Crystal, Symmetry, Functional, Birefringence in the long-wavelength limit
Eu2CaH8, Immm, ML-r2SCAN shifted to the HSE06 gap, 0.163
AlGaH2Br4Cl4, P-1, ML-r2SCAN shifted to the HSE06 gap, 0.123
FrSbS2, C2/c, ML-r2SCAN+rVV10 shifted to the HSE06 gap, 0.30
BiMgCuO6, P42nm, ML-r2SCAN+U shifted to the HSE06 gap, 0.122